Surrogate-model predictions

Formula, Functional, Remark, Work of separation [J/m²]
hexagonal RhTe(10-10)/orthorhombic Sr2SnS4(010), estimated r2SCAN+rVV10, this method failed a lab check: work of separation, 0.58
hexagonal Ti(0001)/TiO2(101) [I41/amd], estimated r2SCAN+rVV10, this method failed a lab check: work of separation, 3.31
cubic Au(110)/rhombohedral RbSmO2(0001), estimated r2SCAN+rVV10, this method failed a lab check: work of separation, 0.67
Cd(0001)/LaPO4(010), estimated r2SCAN+rVV10, this method failed a lab check: a work of adhesion's change between two substrates, 0.35
cubic LaPt2(111)/cubic Rb2S(111), estimated r2SCAN+rVV10, this method failed a lab check: work of separation, 1.03
Pd(111)/BaWO4(101), estimated r2SCAN+rVV10, this method failed a lab check: a work of adhesion's change between two substrates, 0.66
Al3Sc(111)/WSi2(110), estimated r2SCAN+rVV10, "this method has passed no lab check, and failed one on pairs that react", 2.96
hexagonal Ru(10-10)/trigonal MgBr2(0001), estimated r2SCAN+rVV10, this method failed a lab check: work of separation, 0.43
hexagonal ThIr5(10-10)/W(111) [Im-3m], estimated r2SCAN+rVV10, -, 5.39
Im-3m Mo(100) on R-3c Ti2O3(11-20), estimated r2SCAN+rVV10, -, 2.93
orthorhombic FeB(001)/cubic PaIr3(100), estimated r2SCAN+rVV10, -, 4.74
hexagonal Ti(0001)/cubic GaP(111)B, estimated r2SCAN+rVV10, this method failed a lab check: work of separation, 3.78
tetragonal Mo5Si3(110)/orthorhombic SrSn(010), estimated r2SCAN+rVV10, -, 1.54
tetragonal RuO2(100)/hexagonal Nb2GaC(10-10), estimated r2SCAN+rVV10, -, 2.67
cubic Nb3Pt(110)/cubic LiZnP(110), estimated r2SCAN+rVV10, this method failed a lab check: work of separation, 2.6
cubic LuN(100)/cubic K3OI(100), estimated r2SCAN+rVV10, -, 0.91